These calculated values have been blurred a little, so none is exact

Q: What does approximate HSE06 give for Al at a Si site next to an extra, interstitial O atom in silicon?
A: The complex binding energy for total charge +1 is 0.31 eV.